Surrogate-model predictions

At the ML-predicted HSE06 level, a complex of phosphorus replacing hafnium and a native oxygen interstitial (P_Hf–O_i) in monoclinic hafnium(IV) oxide (space group P21/c, #14) shows a pairing energy (positive means attraction) for (P_Hf–O_i)^• from P_Hf^• + O_i^× of 0.51 eV. At the ML-estimated HSE06 level, Be on Si's site next to interstitial N in 3C-SiC (space group F-43m) shows a pairing energy (positive means attraction) for n-type limit, E_F = E_c of 0.95 eV. At the ML-HSE06 level, As on O's site next to Sc on Zr's site in monoclinic ZrO2 (space group P21/c) shows a pairing energy (positive means attraction) for (As_O–Sc_Zr)′′ from As_O′ + Sc_Zr′ of -0.1 eV. According to ML-estimated HSE06, interstitial Co next to interstitial Fe in MgO (space group Fm-3m) has a pairing energy (positive means attraction) for (Co_i–Fe_i)^•••• from Co_i^•• + Fe_i^•• of -1.26 eV. At the estimated HSE06 level, a complex of fluorine replacing oxygen and the chromium interstitial (F_O–Cr_i) in α-aluminum(III) oxide shows a pairing energy (positive means attraction) for p-type limit, E_F = E_v of -1.12 eV. At the ML-HSE06 level, a complex of aluminum replacing silicon and nitrogen replacing oxygen (Al_Si–N_O) in α-quartz silicon(IV) oxide shows a pairing energy (positive means attraction) for neutral defects of 1.55 eV. At the surrogate HSE06 level, a complex of silver replacing gallium and boron replacing gallium (Ag_Ga–B_Ga) in gallium mononitride (GaN) shows a pairing energy (positive means attraction) for (Ag_Ga–B_Ga)′′ from Ag_Ga′′ + B_Ga^× of 0.35 eV. At the ML-estimated HSE06 level, a complex of silicon replacing titanium and tin replacing titanium (Si_Ti–Sn_Ti) in anatase titanium(IV) oxide shows a pairing energy (positive means attraction) for (Si_Ti–Sn_Ti)^× from Si_Ti^× + Sn_Ti^× of 0.09 eV.